Machine-learning estimates for real and hypothetical materials

With ML-r2SCAN on a learned potential's paths, we obtain for S diffusion via vacancies in cubic Ba₆O₉SSi₂ in Fm3̄m (ion charge: 3, path: the easiest) an activation barrier for hopping of 1.53 eV.
Calculations on an O vacancy (VO) in rhombohedral Ba₂IKO₆ in R3̄ with ML-PBE0 (remark: further charges may be stable) yield an acceptor ionization energy (−/0) of 4.41 eV.
Calculations on a TaN(112̄0) [P6̄2m]/mullite-type Bi₂Al₄O₉(100) stack, coincidence cell 2 with ML-r2SCAN+rVV10 (remark: this method failed a lab check) yield a separation work of 0.34 J/m².
With ML-r2SCAN+rVV10, we obtain for ZnSnS in P3 a plasma energy of 2.21 eV.
With ML-HSE06, we obtain for monoclinic BN₂Yb in P2₁/c an estimated bandgap energy of 2.59 eV.
Calculations on amorphous Si96Pd4 oxynitride with 60% N with ML-r2SCAN with HSE06's shift (remark: a learned potential made the glass; this method failed a lab check) yield an estimated band gap energy by the Tauc method of 4.10 eV.
With ML-HSE06, we obtain for monoclinic H₂₃C₃₅NClF₇ in Pc an estimated bandgap energy of 2.37 eV.
Calculations on FeCoAs2 in Pmc21 with ML-r2SCAN yield a compression modulus of 122 GPa.
Calculations on an orthorhombic AgAuPd(110) slab in Imm2 with ML-r2SCAN yield a specific surface energy of 1.18 J/m².
With ML-r2SCAN+rVV10, we obtain for Si₀.₅₉P₀.₂₁Y₀.₂O₂.₀₀₅ glass (remark: a learned potential made the glass) an energy of formation ΔE_f of -3.02 eV/atom.
Calculations on cubic HfRu(110) deposited on perovskite CaSnO₃(010) with ML-r2SCAN+rVV10 with HSE06 band edges (remark: this method failed a lab check) yield an n-type barrier height of 0.41 eV.
With ML-r2SCAN, quasi-harmonic to first order, we obtain for SrAl2O(BO3)2 in P312 a r²SCAN orientation-averaged coefficient of linear thermal expansion at 300 K of 2.6 ppm/°C.
With ML-HSE06, we obtain for tetragonal Ca₃Lu₈S₁₆Sr in P4̄2m an ion-clamped dielectric constant of 5.18.
Calculations on Na16Se7S in P42/mmc with ML-r2SCAN yield a heat of formation of -1.24 eV/atom.
With ML-r2SCAN, we obtain for Sc and Ta on each other's sites in Sc4TaPt5 in P4/mmm (charge: 0) a formation energy of a close antisite pair of -0.11 eV.
With ML-r2SCAN, we obtain for the (10-12) surface of CaZn2P2 in P3221 (from the bulk band edges) an ionization energy of 4.27 eV.